Crystal  Symmetry  Case  Method  Result
Ca₃GaP₃  #62  -  ML-r2SCAN  electron effective mass 0.4 m0
CsSc(TeO₃)ICl  #2  temperature: 300  ML-r2SCAN  direction-averaged phonon thermal conductivity of the isotopically pure crystal at room temperature from the Boltzmann transport equation with r2SCAN 0.6 W/(m K)